| crystal | space group | functional | hole effective mass mh* [m₀] |
|---|---|---|---|
| TiICl₂ | No. 63 | ML-r²SCAN+rVV10 | 2.97 |